Surrogate-model predictions

hexagonal boron nitride (0001) covered by orthorhombic platinum digermanide (010) by ML-estimated r2SCAN+rVV10 (remark: this method failed a lab check: work of separation) => ideal work of separation (W_sep) 0.33 J m-2
hexagonal copper(II) sulfide (0001) covered by hexagonal holmium (0001) by ML-estimated r2SCAN+rVV10 => ideal work of separation (W_sep) 4.78 J m-2
hexagonal zirconium (10-11) covered by cubic silver (110) by ML-estimated r2SCAN+rVV10 => ideal work of separation (W_sep) 2.88 J m-2
orthorhombic gallium (001) covered by trigonal platinum diselenide (0001) by ML-estimated r2SCAN+rVV10 => ideal work of separation (W_sep) 0.6 J m-2